Surrogate-model predictions for possibly hypothetical materials (not calculations):

Sr$_4$Zn$_2$Ba [Cmc2$_1$] by ML-HSE06 => predicted band gap 0.00 eV
Sc$_8$BaAs$_4$Se$_6$ [P2/m] by ML-HSE06 => predicted band gap 0.00 eV
(PbF2)(IF5) [I4/m] by ML-HSE06 => predicted band gap 5.10 eV
MgNd$_3$GeS$_7$ [P6$_3$] by an ML model of an optimally tuned hybrid (remark: 4f levels left out) => predicted band gap 1.87 eV
Ta$_7$Bi$_9$Sr$_3$SiO$_{36}$ [Cmcm] by ML-HSE06 => predicted band gap 3.64 eV
Ru3B3O9N [R32] by an ML model of an optimally tuned hybrid => predicted band gap 1.65 eV
Fe2SbO2(BO3) [Pbam] by ML-HSE06 => predicted band gap 2.47 eV
ZrCuAu2O4 [P21/c] by ML-GW (G0W0@r2SCAN) => predicted band gap 1.35 eV
CuS$_2$Mg [P2$_1$/c] by an ML model of an optimally tuned hybrid with spin-orbit coupling => predicted band gap 1.48 eV
C$_7$H$_{10}$O$_6$ [I4mm] by ML-HSE06 => predicted band gap 6.36 eV
TiNa$_3$KS$_4$ [P-43m] by ML-HSEsol => predicted band gap 3.87 eV
MgSc3ZnGaO8 [P-1] by ML-HSE06 => predicted band gap 5.18 eV
VTa$_3$O$_6$ [P6$_3$22] by ML-HSE06 => predicted band gap 1.14 eV
Mg$_8$Ga$_2$PRu$_3$Rh$_5$ [C2/m] by ML-HSE06 => predicted band gap 0.00 eV
TiZn$_2$Sr$_2$N$_4$ [Pm] by ML-HSE06 => predicted band gap 2.65 eV
ordered CsSr$_{0.125}$Ca$_{0.875}$Sb [C2/m] by ML-HSE06 => predicted band gap 1.86 eV
SrTl$_2$P$_4$O$_{12}$ [I-4] by ML-HSE06 => predicted band gap 5.84 eV
K$_3$ClGa$_2$O$_{10}$H$_4$ [Ama2] by ML-GW (G0W0@HSE06) => predicted band gap 7.99 eV
Rb5Nb12O32 [P2/m] by ML-HSE06 => predicted band gap 0.00 eV
KTeOF5 [P4/nmm] by ML-HSE06 => predicted band gap 5.17 eV
RbCsSiTe$_3$ [C2/m] by ML-HSE06 => predicted band gap 1.92 eV
SrLi2B2P2H2O11 [P-1] by ML-HSE06 => predicted band gap 7.94 eV
SnHfCaBa$_3$O$_8$ [F-43m] by ML-HSE06 => predicted band gap 5.50 eV
Pd$_3$LiGe$_2$O$_6$ [C2/m] by ML-HSE06 => predicted band gap 0.00 eV
double perovskite ReMgBa$_2$O$_6$ by ML-HSE06 => predicted band gap 0.90 eV
Sc$_3$Th$_3$La$_6$B$_4$N$_8$ [Immm] by ML-HSE06 => predicted band gap 0.00 eV
Zn$_5$ZrPb$_2$Cd$_2$ [P4$_1$] by ML-HSE06 => predicted band gap 0.00 eV
W$_2$Bi$_2$NO$_9$F$_3$ [P2$_1$] by ML-HSE06 => predicted band gap 4.05 eV
Bi$_7$Cs$_3$Se$_{12}$ [Cm] by ML-HSE06 => predicted band gap 1.18 eV
MnSrI$_4$ [C2/m] by ML-HSE06 => predicted band gap 3.78 eV
AgYP2O7 [P21/c] by ML-HSE06 => predicted band gap 5.06 eV
Pd$_2$Zr$_2$Sc [I4/mmm] by ML-HSE06 => predicted band gap 0.00 eV